Surrogate-model predictions

crystal & theory & remark & work of separation W_sep [J m⁻²] \\
\hline
Au(111)–MgF₂(100) interface & ML-predicted r²SCAN+rVV10 & this method failed a lab check: a work of adhesion's change between two substrates & 0.36 \\
hexagonal YSi₂(10-10)/tetragonal CdZnTe₂(001) [zincblende (100)] interface & ML-predicted r²SCAN+rVV10 & this method failed a lab check: work of separation & 0.57 \\
Fm-3m NiSi2(111) on P63mc ZnS(0001)B & ML-predicted r²SCAN+rVV10 & this method failed a lab check: work of separation & 1.06 \\
P63/mmc AlTi4N3(0001) on Pm-3m NdCd(111) & ML-predicted r²SCAN+rVV10 & - & 2.83 \\
I4/mmm Gd2BiO2(101) on P63/mcm Zr5Si3(0001) & ML-predicted r²SCAN+rVV10 & - & 2.3 \\
orthorhombic CaSO₄(010)/cubic ScN(100) interface & ML-predicted r²SCAN+rVV10 & - & 0.74 \\
trigonal Ge₂As₂Te₅(0001)/C54 RuAl₂(101) interface & ML-predicted r²SCAN+rVV10 & - & 1.22 \\
pyrochlore Bi₂Ir₂O₇(100)/cubic ScS(100) interface & ML-predicted r²SCAN+rVV10 & - & 2.25 \\
tetragonal TaRu(101)/hexagonal YCu₅(0001) interface & ML-predicted r²SCAN+rVV10 & - & 3.82 \\
orthorhombic Ni₂Si(100)/cubic YH₂(111) interface & ML-predicted r²SCAN+rVV10 & - & 2.54 \\
Cmcm ZrSi2(010) on Pmc21 AlGaN2(010) [wurtzite (10-10)] & ML-predicted r²SCAN+rVV10 & this method failed a lab check: work of separation & 2.65 \\
Cu3Au-type VIr₃(110)/marcasite-type OsSb₂(110) interface & ML-predicted r²SCAN+rVV10 & this method failed a lab check: work of separation & 2.94 \\